Surrogate-model predictions for known or invented materials (not simulated directly).

Within ML-DFT (r2SCAN), MgCoAs2 (space group Fmmm) is found to have a Drude plasma energy ħΩ_p of 3.35 eV.
Within ML-r2SCAN+rVV10, Sn(100)/PtSi(210) (remark: this method failed a lab check) is found to have a work of interfacial separation per unit area of 1.56 J/m².
Within ML-r2SCAN+rVV10 with HSE06 band edges, Au(100)/SrSe(100) (remark: this method failed a lab check) is found to have an n-type SBH of 1.29 eV.
F-43m CdS(110) on Pm-3m UO3(100) was studied in ML-r2SCAN+rVV10 with HSE06 band edges, where its VBM of CdS relative to UO3 equals 0.92 eV.